compound  method  remark  electron barrier [eV]
a-B₀.₆Ti₀.₄O₁.₄₆N₀.₁₆/GaN stack  ML-r2SCAN with hybrid band edges  a learned potential made the glass; this method failed a lab check  1.46